Estimated by a model fitted to DFT

Task: estimate the estimated r2SCAN+rVV10 result for Fm-3m Pb(111) on Fm-3m ScB12(110).
Answer: work of separation W_sep 1.8 J/m2

Task: estimate the estimated r2SCAN+rVV10 result for orthorhombic AgCuS(110) with a tetragonal MnAl(201) overlayer (remark: this method failed a lab check: work of separation).
Answer: work of separation W_sep 2.1 J/m2

Task: estimate the estimated r2SCAN+rVV10 result for cubic OsSi(100) with an orthorhombic VB(010) overlayer (remark: this method failed a lab check: work of separation).
Answer: work of separation W_sep 5.3 J/m2

Q: What does estimated r2SCAN+rVV10 give for orthorhombic PtGe(001) with a tetragonal Pd4S(100) overlayer?
A: The work of separation W_sep is 3.3 J/m2.